Estimated by a model fitted to DFT

With estimated r²SCAN+rVV10, we obtain for ScB₁₂ (110) [Fm-3m] grown on HfZrO₄ (001) [P2₁] [ferroelectric hafnia (100)] (remark: this method failed a lab check: work of separation) an interface separation energy of 2.51 J m⁻².